Estimates for ideal, clean interfaces

formula	method	remark	interface separation energy [J/m2]
VP(10$\bar{1}$0)/TiW(110) [bcc (110)] junction	surrogate r2SCAN+rVV10	-	3.92
R3m GeTe(11-20) on Fm-3m SrSe(100)	surrogate r2SCAN+rVV10	-	0.43
CoSi(110)/YSi(010) junction	surrogate r2SCAN+rVV10	-	2.6
Pm-3m RbCaF3(100) on I4/mmm OsAl2(001)	surrogate r2SCAN+rVV10	-	1.17
Ibam V6Si5(110) on Pnma Ir3Si4(100)	surrogate r2SCAN+rVV10	-	3.66
TaAs(001)/Ti$_6$Ge$_5$(010) junction	surrogate r2SCAN+rVV10	-	2.71
Nb$_5$Se$_4$(100)/ZrC(100) junction	surrogate r2SCAN+rVV10	-	0.84
Hf$_3$Ge$_2$(110)/ZrGe(001) junction	surrogate r2SCAN+rVV10	-	2.84
MnPt(110)/Ti$_2$AlN(0001) junction	surrogate r2SCAN+rVV10	-	4.7
I4/mmm Gd2BiO2(001) on Pm-3m SrTl(110)	surrogate r2SCAN+rVV10	-	1.89
YbIn(111)/As(0001) junction	surrogate r2SCAN+rVV10	-	1.08
Nb$_2$B$_3$(010)/Pd$_3$P$_2$S$_8$(0001) junction	surrogate r2SCAN+rVV10	this method failed a lab check: work of separation	2.29